Learned estimates of DFT results for real and hypothetical materials (not simulated directly)

Al0.65Sc0.22Mg0.13O1.44 glass
functional: ML-DFT-r2SCAN
remark: a learned potential made the glass
predicted band gap including tail states: 4.11 eV